Estimated by a model fitted to DFT

Calculations on W (110)/MoSi₂ (110) with ML-predicted r²SCAN+rVV10 (remark: this method has passed no lab check, and failed one on pairs that react) yield a W_sep of 5.04 J m-2.
Calculations on Im-3m Li(111) on Pm-3m CsCl(100) with ML-predicted r²SCAN+rVV10 (remark: this method failed a lab check: work of separation) yield a W_sep of 0.41 J m-2.
With ML-predicted r²SCAN+rVV10, we obtain for Al (110) [Fm3̄m] on a Nb₂C (100) [Pnma] substrate a W_sep of 3.81 J m-2.
Calculations on Cd (0001)/WO₃ (001) with ML-predicted r²SCAN+rVV10 (remark: this method failed a lab check: a work of adhesion's change between two substrates) yield a W_sep of 0.6 J m-2.
With ML-predicted r²SCAN+rVV10, we obtain for Fe₃Al (110) [Fm3̄m] on a PrPt₂ (110) [Fd3̄m] substrate a W_sep of 3.46 J m-2.
With ML-predicted r²SCAN+rVV10, we obtain for P63/mmc Sr(10-10) on Immm CsS(101) (remark: this method failed a lab check: work of separation) a W_sep of 1.8 J m-2.
With ML-predicted r²SCAN+rVV10, we obtain for Hf₂Si (211) [I4/mcm] on a Ti (101̄1) [P6₃/mmc] substrate a W_sep of 4.11 J m-2.
With ML-predicted r²SCAN+rVV10, we obtain for SrZn₂P₂ (0001) [P3̄m1] on a CsF (100) [Fm3̄m] substrate a W_sep of 0.39 J m-2.